Task: estimate the ML-r2SCAN result for Mg in Co at 450 K.
Answer: GB segregation free energy -0.55 eV

Q: What does ML-HSE06 give for Se on N's site in MgCN2 [P63/mmc] (remark: further charges may be stable)?
A: The (+/0) defect level above the top of the valence band is 2.80 eV.

Task: estimate the ML-r2SCAN+rVV10 result for Imm2 Cu2GeTe3(010) on P4/nmm ZrSiS(001) (remark: this method failed a lab check).
Answer: work of separation per unit area 0.30 J/m^2

Task: estimate the ML-HSE06+SOC result for the junction between CdS1−xTex (x = 0.125) and InAs1−xPx (x = 0.5625) (substrate: InP(001)) (remark: this method failed a lab check).
Answer: Ec(InAs0.4375P0.5625) - Ec(CdS0.875Te0.125) -0.01 eV

Q: What does ML-r2SCAN give for Ga3Sn on amorphous HfO2 (remark: a learned potential made the glass; this method failed a lab check)?
A: The Φm,eff is 4.00 eV.

Q: What does ML-r2SCAN give for the (20-21) facet of hexagonal Rh9La2B6 [P6/mmm, No. 191]?
A: The electron work function is 3.77 eV.

Task: estimate the ML-r2SCAN result for rhombohedral Co7Mn3Si6 [R-3m, No. 166].
Answer: ΔEf -0.41 eV atom⁻¹

Q: What does ML-r2SCAN give for Ti2Nb2AgTe4S4 [Fmm2]?
A: The G is 17.7 GPa.

Q: What does ML-HSE06 give for a Si atom occupying a Ga lattice site in rhombohedral Ga4CdAs4Se [R3m, No. 160] (remark: further charges may be stable)?
A: The (+/0) defect level above the top of the valence band is 1.13 eV.

Task: estimate the ML-r2SCAN result for Al3Si2Tc3B [P-1].
Answer: CBM effective mass 1.20 m_e

Task: estimate the ML-r2SCAN result for amorphous Co48Si40Ta12 (remark: a learned potential made the glass).
Answer: formation energy per atom -0.27 eV atom⁻¹

Q: What does ML-r2SCAN give for amorphous Sn21.8Al10.9Mg3.6O63.6 (remark: a learned potential made the glass)?
A: The total dielectric constant (electronic + ionic) is 12.8.

Task: estimate the ML-r2SCAN+rVV10 with HSE06 band edges result for Fm-3m ZrB12(110) on F-43m CdSe(110), fit 2 (remark: this method failed a lab check).
Answer: electron injection barrier -0.18 eV

Q: What does ML-r2SCAN+rVV10 give for monoclinic CdBaFr2Br6 [P2_1/c, No. 14]?
A: The ΔEf is -1.88 eV atom⁻¹.

Task: estimate the ML model of the study of adsorption in HSE06 (starting from r2SCAN+rVV10's structures) result for the (001) facet of monoclinic AlLi6BaBS7 [P2_1/c, No. 14].
Answer: E_ads(S) from HSE06 0.47 eV

Task: estimate the ML-HSE06+SOC result for the junction between AlxGa1−xSb (x = 0.5) and In0.0625Al0.1875Ga0.75As (substrate: GaAs(001)) (remark: this method failed a lab check).
Answer: Ec(In0.0625Al0.1875Ga0.75As) - Ec(Al0.5Ga0.5Sb) 0.03 eV

Q: What does ML-HSE06 give for O on N's site in Mg2SnGeN4 [Pmn21] (remark: further charges may be stable)?
A: The (0/-) defect level above the top of the valence band is 2.84 eV.

Q: What does ML-r2SCAN+rVV10 give for LiAlGe(110) [F-43m] deposited on SiO2(10-10) [P3_221] (remark: this method failed a lab check)?
A: The work of separation per unit area is 2.23 J/m^2.

Q: What does ML-r2SCAN with HSE06's shift give for melt-quenched amorphous La–Zr–Si–Al–O (31.8 at.% La, 4.7 at.% Zr, 1.2 at.% Si, 1.2 at.% Al and 61.2 at.% O) (remark: a learned potential made the glass; this method failed a lab check)?
A: The predicted optical gap E_opt from Tauc extrapolation is 5.07 eV.

Q: What does ML-r2SCAN give for the a-SiO2/a-HfO2 heterostructure with a ternary oxide interlayer of 50 cation% Dy and 50 cation% Po (remark: a learned potential made the glass; this method failed a lab check; the HfO2 is largely crystalline)?
A: The Vt shift is -0.721 V.

Task: estimate the ML-r2SCAN result for YPd3 on Ge(110).
Answer: interfacial energy 0.15 J/m^2

Task: estimate the ML-r2SCAN+rVV10 result for W(100) [Im-3m] deposited on CsAu(100) [Pm-3m] (remark: this method failed a lab check).
Answer: work of separation per unit area 2.04 J/m^2

Q: What does ML-HSE06 give for MgInON [Pca21]?
A: The predicted bandgap is 1.97 eV.

Q: What does ML-r2SCAN give for orthorhombic Ca4Se3 [Cmmm, No. 65]?
A: The G is 27.7 GPa.

Q: What does an ML model of a dielectric-dependent hybrid+SOC give for the junction between LaScxIn1−xO3 (x = 0.75) and KTaxNb1−xO3 (x = 0.25) (substrate: SrSnO3(001)) (remark: this method failed a lab check)?
A: The Ec(KTa0.25Nb0.75O3) - Ec(LaSc0.75In0.25O3) is -3.35 eV.

Q: What does ML-r2SCAN+rVV10 give for amorphous Al41.4B3.3Si2.9O11.5N40.9 (remark: a learned potential made the glass)?
A: The Young's modulus E is 223 GPa.

Task: estimate the ML-r2SCAN+rVV10 result for amorphous (Si0.96Hf0.04)O2 (remark: a learned potential made the glass).
Answer: Young's modulus E 69 GPa

Q: What does ML-HSE06+SOC give for the junction between InxGa1−xAs (x = 0.375) and AlAs1−xSbx (x = 0.875) (substrate: In0.75Al0.25As(001)) (remark: this method failed a lab check)?
A: The Ec(AlAs0.125Sb0.875) - Ec(In0.375Ga0.625As) is 1.08 eV.

Q: What does ML-r2SCAN give for the (111) facet of cubic ordered IrIn0.25Ga0.75 [Im-3m, No. 229]?
A: The E_surf is 1.34 J/m^2.

Task: estimate the ML-r2SCAN result for the crystalline ZrAlN2–SiO2 interface (remark: a learned potential made the glass).
Answer: work of separation W_sep without relaxation 1.93 J/m^2

Q: What does ML-r2SCAN give for rhombohedral Ga3Zn3Ta [R-3m, No. 166]?
A: The predicted bandgap is 0.00 eV.

Q: What does ML-r2SCAN+rVV10 with HSE06 band edges give for P4/nmm CuMnAs(001) on Fm-3m BaO(100) (remark: this method failed a lab check)?
A: The electron injection barrier is 0.56 eV.